Estimates, from a fitted model

# ML-estimated Poisson's ratio; ML-estimated polycrystalline bulk modulus [GPa]
ZrC0.86Rh0.004N0.096 0.19 219
Fe₀.₈₃Co₀.₁₇Pt 0.32 217
TaHo₂ 0.29 64
CaLu₄O₇ 0.27 149
Ca₀.₈Zn₀.₂H₂O₂ [P3̄m1] 0.26 40.2
CuCdAlO₃ 0.35 143
LaB₀.₁Ni₄.₉ 0.31 139
CdBr 0.32 21.2
KNa₂H₃O₃ 0.26 24.2
RbEuI3 0.30 14.8
YNi₂.₁Zn₀.₉ 0.32 107
HfCs₂Te₃ 0.28 14.8
CaNd₂Al₂O₇ 0.24 171
Ir₃Al₄ 0.30 206
NbC0.8613Ir0.0087 0.22 271
Zr₄HfSi₄N 0.22 161